crystal; symmetry; system; method; result
rhombohedral Ni₂Fe₃W(PO₄)₆; R3; -; ML-r2SCAN+U and HSE06; high-frequency dielectric constant 3.47
Rb2ThBr5Cl; I4mm; (100) surface, from the bulk band edges; ML-r2SCAN+rVV10; ionization potential 7.07 eV
orthorhombic Mg₃Cr₂GeO₁₁; Pnma; -; ML-r2SCAN, quasi-harmonic to first order; αV/3 at 300 K (r2SCAN) 10.4 10⁻⁶/K
RbSrZr6Ti2O10; P3m1; -; ML-r2SCAN; bulk modulus 171 GPa